Learned estimates of DFT results for possibly hypothetical materials:

Mo2N24NbW12Zr9 in Pm; ML-DFT-r2SCAN; shear modulus: 182 GPa
C3GaN5 in C2/m, (1 0 0) surface; ML-DFT-r2SCAN; adsorption energy of F by r2SCAN: 0.9 eV